monoclinic aluminum molybdenum sulfide Al3MoS6 (#11), (1 0 0) face by ML-r2SCAN+U → ionization potential 5.8 eV